Estimated by a model fitted to DFT

1. Pm-3n V3Sb(110) on R3c BiFeO3(11-20): surrogate r²SCAN+rVV10 (remark: this method failed a lab check: work of separation) work of separation W_sep 4.51 J m-2
2. Co2FeAl(110) (Fm-3m)/lutetium titanate (110) (Fd-3m): surrogate r²SCAN+rVV10 (remark: this method failed a lab check: work of separation) work of separation W_sep 1 J m-2
3. LuMg(111) (Pm-3m)/scandium monosulfide (100) (Fm-3m): surrogate r²SCAN+rVV10 work of separation W_sep 1.22 J m-2
4. sodium phosphide (10-10) (P63/mmc)/ScAlN2(010) (Pmc21) [wurtzite (10-10)]: surrogate r²SCAN+rVV10 work of separation W_sep 1.18 J m-2
5. C40-structured niobium disilicide (0001)–lead(111) interface: surrogate r²SCAN+rVV10 (remark: this method has passed no lab check, and failed one on pairs that react) work of separation W_sep 1.6 J m-2
6. Fm-3m Th(100) on C2/m ZnV2O6(001): surrogate r²SCAN+rVV10 (remark: this method failed a lab check: work of separation) work of separation W_sep 3.27 J m-2
7. calcite-structured calcium carbonate (10−14)–tantalum(110) interface: surrogate r²SCAN+rVV10 (remark: this method failed a lab check: a work of adhesion's change between two substrates) work of separation W_sep 1 J m-2
8. zirconium tritelluride (001) (P21/m)/Ta3B2(100) (P4/mbm): surrogate r²SCAN+rVV10 work of separation W_sep 2.29 J m-2
9. copper(II) sulfide (0001) (P63/mmc)/aluminum phosphide (111)A (F-43m): surrogate r²SCAN+rVV10 (remark: this method failed a lab check: work of separation) work of separation W_sep 1.32 J m-2
10. silver(110) (Fm-3m)/YbHg(110) (Pm-3m): surrogate r²SCAN+rVV10 work of separation W_sep 2.08 J m-2
11. Nb3Te(110) (Pm-3n)/Nb3Si2(100) (P4/mbm): surrogate r²SCAN+rVV10 work of separation W_sep 4.6 J m-2
12. rubidium germanium iodide (110) (Pm-3m)/lanthanum copper oxyselenide (100) (P4/nmm): surrogate r²SCAN+rVV10 work of separation W_sep 0.33 J m-2
13. Pd2B(110) (Pnnm)/bismuth dioxide (100) (C2/c): surrogate r²SCAN+rVV10 (remark: this method failed a lab check: work of separation) work of separation W_sep 1.08 J m-2
14. hafnium(10-11) (P63/mmc)/arsenic(0001) (R-3m): surrogate r²SCAN+rVV10 work of separation W_sep 2.38 J m-2
15. lead metaantimonate (11-20) (P-31m)/molybdenum disulfide (0001) (P63/mmc): surrogate r²SCAN+rVV10 work of separation W_sep 0.31 J m-2
16. Pnma PdGe(101) on P4/mmm FeNi(100): surrogate r²SCAN+rVV10 work of separation W_sep 3.52 J m-2
17. YCo5(0001) (P6/mmm)/barium orthovanadate (0001) (R-3m): surrogate r²SCAN+rVV10 (remark: this method failed a lab check: work of separation) work of separation W_sep 0.68 J m-2
18. orthorhombic perovskite-structured lanthanum indate (001)–lanthanum(001) interface: surrogate r²SCAN+rVV10 (remark: this method failed a lab check: a work of adhesion's change between two substrates) work of separation W_sep 3.07 J m-2
19. ruthenium dioxide (100) (P42/mnm)/NdRhO3(100) (Pnma): surrogate r²SCAN+rVV10 (remark: this method failed a lab check: work of separation) work of separation W_sep 2.58 J m-2
20. P63/mmc Ti3AlC2(0001) on Fm-3m SrF2(111): surrogate r²SCAN+rVV10 (remark: this method failed a lab check: work of separation) work of separation W_sep 0.89 J m-2
21. iridium oxide (100) (P42/mnm)/SrSi6N8(010) (Imm2): surrogate r²SCAN+rVV10 (remark: this method failed a lab check: work of separation) work of separation W_sep 2.52 J m-2
22. Pt2Si3(0001) (P63/mmc)/molybdenum ditelluride (0001) (P63/mmc): surrogate r²SCAN+rVV10 (remark: this method failed a lab check: work of separation) work of separation W_sep 0.68 J m-2
23. thulium(0001) (P63/mmc)/Y5Ge3(10-10) (P63/mcm): surrogate r²SCAN+rVV10 work of separation W_sep 2.47 J m-2
24. Pt2Si3(0001) (P63/mmc)/antimony telluride (0001) (R-3m): surrogate r²SCAN+rVV10 (remark: this method failed a lab check: work of separation) work of separation W_sep 0.82 J m-2